{"compound": "ZnAs2O4", "space_group": "P21/c", "system": "Cl on O's site", "method": "ML-r²SCAN+rVV10 with HSE06 band edges", "remark": "further charges may be stable", "(0/+1) level relative to the valence band maximum [eV]": 3.17}